crystal & space group & system & method & remark & result \\
\hline
Fe(110) bonded to C(111) (diamond type) & - & - & ML-r2SCAN+rVV10 with HSE06 band edges & - & Schottky barrier Φ$_n$ 3.90 eV \\
Si$_{0.69}$Ti$_{0.31}$O$_x$N$_y$ glass (N/(N+O) = 0.28) & - & - & ML-HSE06 & a learned potential made the glass & estimated E$_{gap}$ (incl. tail states) 3.08 eV \\
ordered Ba$_{0.75}$Sr$_{0.25}$S & Cmmm, #65 & - & ML-HSE06 & - & clamped-ion dielectric permittivity ε(∞) 4.28 \\
ordered Mg$_{0.5}$Cd$_{0.5}$Se & P3m1, #156 & antisite Cd on the Se sublattice & ML-DD-RSH-CAM & further charges may be stable & charge-state transition level (+/0) referenced to the VBM 2.37 eV \\
Nb$_2$TiCr & P4/mmm, #123 & - & ML-r²SCAN & - & estimated band gap E$_g$ 0.00 eV \\
elemental bismuth & R-3m, #166 & dilute-limit La incorporation & ML-r2SCAN+rVV10 & - & solution enthalpy referenced to the pure solute element -1.31 eV \\
V$_{12}$Ge$_3$As(101) & Pmmm, #47 & - & ML-GGA-PBEsol & - & work function φ 4.26 eV \\
Si$_{0.75}$Nb$_{0.17}$Ca$_{0.08}$O$_{2.005}$ glass & - & - & ML-r2SCAN+rVV10 & a learned potential made the glass & modulus of elasticity 60 GPa \\